# Approximate values from a learned model (not first-principles results)

With ML-r2SCAN, we obtain for Ca₆Ni₃Y [No. 11] a plasma frequency of 1.83 eV.
Calculations on YIr₃Si₇ [No. 167] with ML-r2SCAN yield a plasma frequency of 1.49 eV.
With ML-r2SCAN, we obtain for Hf₇Ta₁₄Bi₃Pd [No. 42] a plasma frequency of 2.71 eV.
With ML-r2SCAN, we obtain for ScMoRh₆ [No. 123] a plasma frequency of 5.33 eV.
Calculations on HoNi₂Si₂ [No. 139] with ML-r2SCAN, from the Fermi surface yield an average plasma frequency ω_p of 5.12 eV.
Calculations on Nb₂Pd₃Pt₄ [No. 12] with ML-r2SCAN yield a plasma frequency of 3.37 eV.
With ML-r2SCAN, we obtain for Ti₅VZn₄ [No. 123] a plasma frequency of 2.11 eV.
With ML-r2SCAN, from the Fermi surface, we obtain for Nd₅Fe₂B₆ [No. 166] an average plasma frequency ω_p of 1.64 eV.